# Estimates from a network trained on simulations for possibly hypothetical materials

Crystal & Theory & Remark & Predicted Tauc gap [eV] \\
\hline
amorphous Hf$_{0.79}$La$_{0.14}$Al$_{0.07}$O$_{1.9}$ & ML-r2SCAN with HSE06's shift & a learned potential made the glass; this method failed a lab check & 5.6 \\
amorphous Ta$_{0.41}$Hf$_{0.3}$Zr$_{0.29}$O$_{2.205}$ & ML-r2SCAN with HSE06's shift & a learned potential made the glass; this method failed a lab check & 4.8 \\
amorphous hafnium yttrium tantalum oxynitride (Y/(Hf+Y+Ta) = 0.11, Ta/(Hf+Y+Ta) = 0.06, N/(N+O) = 0.06) & ML-r2SCAN with HSE06's shift & a learned potential made the glass; this method failed a lab check & 4.5 \\
amorphous Zn64Ge22In8W6 oxide & ML-r2SCAN with HSE06's shift & a learned potential made the glass; this method failed a lab check & 3.1 \\
amorphous yttrium barium silicon oxynitride (Ba/(Y+Ba+Si) = 0.35, Si/(Y+Ba+Si) = 0.3, N/(N+O) = 0.24) & ML-r2SCAN with HSE06's shift & a learned potential made the glass; this method failed a lab check & 3.7 \\
amorphous Zr$_{0.67}$Ti$_{0.33}$O$_{2}$ & ML-r2SCAN with HSE06's shift & a learned potential made the glass; this method failed a lab check & 4.3 \\
amorphous Ge$_{0.61}$Te$_{0.39}$ & ML-r2SCAN with HSE06's shift & a learned potential made the glass; this method failed a lab check & 0.3 \\
amorphous Ge$_{0.26}$Sb$_{0.35}$Te$_{0.39}$ & ML-r2SCAN with HSE06's shift & a learned potential made the glass; this method failed a lab check & 0.3 \\
amorphous silicon aluminum oxynitride (Al/(Si+Al) = 0.4, N/(N+O) = 0.18) & ML-r2SCAN with HSE06's shift & a learned potential made the glass; this method failed a lab check & 5.8 \\
amorphous Al$_{0.61}$Hf$_{0.24}$Zn$_{0.15}$O$_{1.545}$ & ML-r2SCAN with HSE06's shift & a learned potential made the glass; this method failed a lab check & 5.3 \\
amorphous As16In24Al60 & ML-r2SCAN with HSE06's shift & a learned potential made the glass; this method failed a lab check & 1.5 \\
amorphous Ti$_{0.55}$Hf$_{0.27}$W$_{0.13}$Ta$_{0.05}$O$_{2.155}$ & ML-r2SCAN with HSE06's shift & a learned potential made the glass; this method failed a lab check & 4.1 \\